Estimates for ideal, clean interfaces

According to ML-predicted r²SCAN+rVV10, fcc Pt(100) on top of tetragonal Pt₃Ge(101) has a work of separation of 3.74 J/m².
According to ML-predicted r²SCAN+rVV10, cubic NiAl(110) on top of NaCl-type HoS(100) has a work of separation of 1.57 J/m².
At the ML-predicted r²SCAN+rVV10 level, orthorhombic Sb₂Se₃(100) on top of cubic SrF₂(110) shows a work of separation of 0.25 J/m².
According to ML-predicted r²SCAN+rVV10, cubic CuI(110) on top of orthorhombic InGaN₂(100) [wurtzite (11-20)] has a work of separation of 0.68 J/m².
At the ML-predicted r²SCAN+rVV10 level, Pm-3m Pd3Sn(111) on P63/mmc AlTi4N3(0001) shows a work of separation of 4.28 J/m².
According to ML-predicted r²SCAN+rVV10, rock-salt LiF(100) on top of trigonal Nd₂O₂Se(011̄1) has a work of separation of 0.61 J/m².
At the ML-predicted r²SCAN+rVV10 level, bcc Cr(100) on top of bcc Nb(100) shows a work of separation of 3.44 J/m².
At the ML-predicted r²SCAN+rVV10 level, Td-WTe₂(001) on top of cubic SrS(100) (remark: this method failed a lab check: work of separation) shows a work of separation of 0.37 J/m².
At the ML-predicted r²SCAN+rVV10 level, the Mo(110)/SrF₂(110) (fluorite structure) interface (remark: this method failed a lab check: a work of adhesion's change between two substrates) shows a work of separation of 0.47 J/m².
At the ML-predicted r²SCAN+rVV10 level, orthorhombic Pd₃B(001) on top of perovskite YCrO₃(001) (remark: this method failed a lab check: work of separation) shows a work of separation of 2.05 J/m².
According to ML-predicted r²SCAN+rVV10, cubic MgAu(110) on top of cubic ZrMo₂(100) has a work of separation of 3.09 J/m².
According to ML-predicted r²SCAN+rVV10, the TiN(001)/B-terminated ZrB₂(0001) (aluminium diboride structure) interface (remark: this method has passed no lab check, and failed one on pairs that react) has a work of separation of 2.79 J/m².
At the ML-predicted r²SCAN+rVV10 level, monoclinic TaTe₂(201̄) on top of monoclinic Zn₂V₂O₇(110) (remark: this method failed a lab check: work of separation) shows a work of separation of 0.28 J/m².
According to ML-predicted r²SCAN+rVV10, cubic MgAu(110) on top of MAX-phase Ti₂GaN(0001) has a work of separation of 3.44 J/m².
At the ML-predicted r²SCAN+rVV10 level, α-W(110) on top of orthorhombic GdAlO₃(001) (remark: this method failed a lab check: work of separation) shows a work of separation of 2.3 J/m².
According to ML-predicted r²SCAN+rVV10, P43212 ZnP2(001) on P63mc ZnO(10-10) has a work of separation of 1.4 J/m².